Estimates, from a fitted model

EuNa3As2 (P-3m1): ML-estimated ionization energy = 2.52 eV